formula & method & remark & result \\
\hline
amorphous Be₀.₇Mg₀.₃O in contact with GaAs & ML-r2SCAN with hybrid band edges & a learned potential made the glass; this method failed a lab check & electron barrier 2.71 eV \\
Tl3Hf on amorphous SiO2 & ML-r2SCAN meta-GGA & a learned potential made the glass & unrelaxed work of separation 0.17 J/m² \\